Machine-learning estimates for known or invented materials (not simulated directly).

HfCu2Rh [P4/mmm] | ML-DFT (r2SCAN) | longitudinal sound velocity 4.65 km s⁻¹
Ca2SrZn [Fm-3m] | ML-DFT (r2SCAN) | stiffness coefficient c44 14.5 GPa
lanthanum indium arsenide (LaInAs) [I4/mmm] | ML-DFT (r2SCAN) | stiffness coefficient c12 56 GPa
sodium nickel oxide (Na3NiO4) [Pm-3m] | ML-r2SCAN+U | average sound velocity 4.20 km s⁻¹
Sr-La-Al compound SrLa3Al2 [P6/mmm], neutral Sr vacancy (V_Sr), Sr-rich | ML-DFT (r2SCAN) | change in net magnetic moment -0.08 μ_B
Ba3SO6 [C2/m] | ML-hybrid DFT (HSE06) | reflectivity below the band gap 0.089
La-Ir-Al compound La3Ir2Al4 [C2/m] | ML-DFT (r2SCAN) | maximum plasma frequency 3.24 eV
silver aluminum tungsten oxide (AgAlW2O8) [R-3] | ML-DFT (r2SCAN) | estimated band-gap deformation potential dE_g/d ln V 2.79 eV